## Zn14InGa3O20 (P2/m)
ML-r²SCAN results
bulk modulus B0: 156 GPa

## PbMoF6 (lead molybdenum fluoride) (No. 2)
ML-r²SCAN+U results
valence-band hole effective mass: 5.3 m_0

## tetragonal BaZrN2(001)/orthorhombic SiS2(010) stack
ML-r²SCAN+rVV10 with HSE06 band edges results
valence band step from SiS2 to BaZrN2: 3.08 eV

## PbCu4Au3O12 (lead copper gold oxide) (No. 204), (110) facet
ML-r²SCAN results
surface energy γ: 1.09 J/m²

## interface of Ge with AlAs0.875P0.125 on Si0.59375Ge0.40625(001)
ML-HSE06 + spin-orbit coupling results
remark: this method failed a lab check
conduction band step from Ge to AlAs0.875P0.125: -0.25 eV

## a-SbTeSe (atomic ratio Sb:Te:Se = 22:48:30)
ML-r²SCAN+rVV10 results
remark: a learned potential made the glass
elastic modulus (E): 19.7 GPa

## Sr0.5Pb0.5Zr0.25Ti0.75O3/KNbO3 on YInO3(001)
an ML model of a dielectric-dependent hybrid + spin-orbit coupling results
remark: this method failed a lab check
valence band step from KNbO3 to Sr0.5Pb0.5Zr0.25Ti0.75O3: 0.72 eV

## CoHfSi metallic glass (atomic ratio Co:Hf:Si = 87:5:8)
ML-r²SCAN results
remark: a learned potential made the glass
mass per unit volume: 9.11 g/cm3

## Bi2Y3La9P4S6 (No. 99)
ML-r²SCAN+rVV10 results
plasma frequency: 3.01 eV

## Ta on top of 6H-SiC(0001)
ML-r²SCAN results
interfacial energy: 0.88 J/m²

## amorphous Ag7Sn4Se77S12
ML-r²SCAN with HSE06's shift results
remark: a learned potential made the glass; this method failed a lab check
estimated Tauc gap: 1.05 eV

## Pnma GeSe(100) on Pnma CsPbBr3(010)
ML-r²SCAN+rVV10 results
remark: this method failed a lab check
separation work: 0.31 J/m²

## monolayer GeS on NiSi2(111)
ML-r²SCAN+rVV10 results
unrelaxed work of separation W_sep: 1.08 J/m²

## Ca-Mn-Sn-Pd compound CaMn3Sn6Pd3 (No. 75)
ML-r²SCAN results
plasma frequency: 2.97 eV

## Rh-Zr-Cu compound Rh2ZrCu6 (No. 191), Rh–Zr antisite pair, charge: 0
ML-r²SCAN results
antisite pair formation energy (nearby sites): 1.57 eV

## I-42d CuAlSe2(110) on I-42d CuAlS2(110)
ML-r²SCAN+rVV10 results
remark: this method failed a lab check
separation work: 1.33 J/m²

## CaMgP2O7 (P21/c), at 300 K
ML-r²SCAN results
κL (isotopically pure): 2.43 W/mK

## Hf-Nb-Mn compound Hf4NbMn (No. 12)
ML-r²SCAN results
estimated energy band gap: 0.00 eV

## HfO2 with a crystalline Mo3ZrC4 metal gate
ML-r²SCAN results
remark: a learned potential made the glass
unrelaxed work of separation: 1.62 J/m²

## Ru(0001) on Y2O3(110) (bixbyite structure)
ML-r²SCAN+rVV10 with HSE06 band edges results
ΦBn: 2.41 eV

## ZnZr2WO8 (zinc zirconium tungsten oxide) (No. 121)
ML-r²SCAN results
r2SCAN electronic dielectric constant: 5.15

## Ag4TlRb3Ge4Se12 (No. 103), temperature: 300
ML-r²SCAN results
r2SCAN-BTE orientationally averaged lattice thermal conductivity at 300 K in the isotopically pure limit: 0.240 W/mK

## amorphous Sb21S18Se61
ML-r²SCAN+D3 results
remark: a learned potential made the glass
formation energy per atom (ΔEf): -0.04 eV per atom

## amorphous Ge35P16Si12Te37
ML-r²SCAN with HSE06's shift results
remark: a learned potential made the glass; this method failed a lab check
estimated Tauc gap: 0.47 eV

## Au2BiPt2S (gold bismuth platinum sulfide) (No. 36)
ML-r²SCAN+rVV10 results
estimated energy band gap: 0.00 eV

## a-Si–Y–La–O–N (28.4 at.% Si, 6.4 at.% Y, 3 at.% La, 44.8 at.% O and 17.4 at.% N)
an ML model of a learned potential results
density (d): 3.41 g/cm3

## Ag3P2O8 (No. 14)
ML-HSE results
formation energy from the elements: -1.23 eV per atom

## Co2FeGe2As4 (No. 160)
ML-r²SCAN, from the Fermi surface results
average Drude plasma frequency: 2.67 eV

## Tl3Y2PuSe6 (thallium yttrium plutonium selenide) (No. 12), (10-1) facet
ML-r²SCAN+rVV10 results
ionization potential: 4.50 eV

## FrMo3O8 (P-3m1)
ML-r²SCAN+U results
conduction-band effective mass: 2.9 m_0

## a-La–Ge–Nb–Ti–O (15.7 at.% La, 7 at.% Ge, 6.3 at.% Nb, 5.9 at.% Ti and 65.1 at.% O)
ML-r²SCAN+rVV10 results
remark: a learned potential made the glass
elastic modulus (E): 83 GPa

## bilayer CrSe2
ML-r²SCAN+rVV10 results
remark: this method failed a lab check
interfacial work of separation: 0.441 J/m²